Machine-learning estimates for materials that may not exist (not first-principles results):

| formula | symmetry | case | method | remark | result |
|---|---|---|---|---|---|
| rhombohedral lead metaniobate | R3m, #160 | F$_{\mathrm{O}}$, in the growth that favours it most | ML-r2SCAN with HSE06 band edges | further charges may be stable | formation energy with Fermi level in mid gap -0.58 eV |
| monoclinic Ag$_{2}$InAlTaK$_{5}$As$_{6}$ | P2$_{1}$/c, #14 | - | ML-r2SCAN+rVV10 | without LO-TO splitting | top optical phonon 345 cm⁻¹ |
| film of TiN (100) on PtSe$_{2}$ (0001), coincidence cell 2 | - | - | ML-r2SCAN+rVV10 | this method failed a lab check | work of separation 0.96 J/m² |
| amorphous Sb45Si5Se50 | - | - | ML-r2SCAN+D3 | a learned potential made the glass | formation energy -0.15 eV/atom |
| Li solute in Al at 650 K | - | - | ML-DFT (r2SCAN) | - | free energy of segregation to grain boundaries -0.21 eV |
| glassy Sc$_{0.92}$La$_{0.08}$O$_{0.734}$N$_{0.51}$ | - | - | ML-DFT (r2SCAN) | a learned potential made the glass | static dielectric constant 24.3 |
| rhombohedral P$_{2}$Te$_{2}$Se (0001) | R$\bar{3}$m, #166 | - | ML-r2SCAN+rVV10 | - | ionization potential 4.89 eV |
| Pm-3m HfIr3(111) on P4mm PbTiO3(100) | - | - | ML-r2SCAN+rVV10 with HSE06 band edges | this method failed a lab check | electron barrier 0.51 eV |
| P4/nmm InBi(001) on Cmcm TlI(010) | - | - | ML-r2SCAN+rVV10 with HSE06 band edges | this method failed a lab check | electron barrier 1.20 eV |
| Mo (110) contact to monolayer MoSe$_{2}$ | - | - | ML-r2SCAN+rVV10 with HSE06 band edges | this method failed a lab check | electron barrier 0.76 eV |
| TiGa3 on Ga2AsP(001) | - | - | ML-DFT (r2SCAN) | - | interface energy 0.96 J/m² |
| RaLu2AlInSe7 | P-1 | at 300 K | ML-r2SCAN+rVV10 | - | isotopically pure lattice thermal conductivity 0.74 W/(m K) |
| triclinic Ra$_{4}$TePt$_{3}$S$_{9}$ | P1, #1 | - | ML-r2SCAN+rVV10 | without LO-TO splitting | top optical phonon 394 cm⁻¹ |
| Ni$_{2}$P/AlP (001) stack | - | - | ML-r2SCAN with HSE06 band edges | this method failed a lab check | electron barrier 0.81 eV |
| Zr$_{3}$Au/Si (100) stack, with Ir segregation | - | - | ML-DFT (r2SCAN) | - | interface energy -0.67 J/m² |
| C8H14 | P21/c | - | ML-r2SCAN+rVV10 | - | bulk modulus 11.4 GPa |
| (110)-oriented BaSrBi2Se3O2 surface | P21 | from the bulk band edges | ML-hybrid DFT (HSE06) | - | ionization potential 5.16 eV |
| orthorhombic Bi$_{2}$MnSrK$_{2}$ | Ibam, #72 | - | ML-hybrid DFT (HSE06) | - | estimated band gap 1.42 eV |
| tetragonal BeNi$_{3}$Y$_{4}$Si$_{16}$ | P4/mmm, #123 | - | ML-DFT (r2SCAN) | - | estimated band gap 0.00 eV |
| Zn9Ga2Al | P4/mmm | Al and Zn on each other's sites, charge: 0 | ML-DFT (r2SCAN) | - | energy to exchange two nearby atoms -0.10 eV |
| Sr2ZnP | Amm2 | - | ML-DFT (PBEsol) | - | resistivity at 300 K 76 μΩ cm |
| monoclinic BiAc$_{3}$S$_{3}$ | Cc, #9 | - | ML-r2SCAN+rVV10 | - | hole mass 0.69 m_e |
| MoNi4 on α-Ga2O3(11-20) | - | - | ML-DFT (r2SCAN) | - | interface energy 2.02 J/m² |
| bilayer Nb$_{2}$FeTe$_{6}$ | - | - | ML-r2SCAN+rVV10 | this method failed a lab check | work of separation 0.357 J/m² |
| orthorhombic In$_{4}$Mg$_{2}$Y$_{3}$Ge$_{6}$ | Imm2, #44 | - | ML-DFT (r2SCAN) | - | plasma frequency 3.61 eV |
| Ca solute in Ta at 700 K | - | - | ML-DFT (r2SCAN) | - | free energy of segregation to grain boundaries -1.17 eV |
| Hf2Ga3 | I4/mmm | (001) surface | an ML model of the study of adsorption in HSE06 (starting from r2SCAN's structures) | - | adsorption energy of H by HSE06 -0.06 eV |
| Ba0.5Pb0.5Sn0.5Ti0.5O3/Ca0.5Pb0.5Sn0.5Ti0.5O3 on CaHfO3(001) | - | - | an ML model of a dielectric-dependent hybrid + SOC | this method failed a lab check | hole barrier from the first layer into the second -0.63 eV |
| film of Bi$_{2}$O$_{2}$Se (103) on LaGaO$_{3}$ (100) | - | - | ML-r2SCAN+rVV10 | this method failed a lab check | work of separation 1.27 J/m² |
| orthorhombic Ga$_{8}$Zn$_{3}$Sr$_{3}$ | Immm, #71 | - | ML-DFT (r2SCAN) | - | bulk modulus 55 GPa |
| Ba4Sb2O | I4/mmm | - | ML-DFT (r2SCAN) | - | energy of formation -1.79 eV per atom |
| AgTaWO6 | P-31c | - | ML-DFT (r2SCAN) | - | hole mass 1.22 m_e |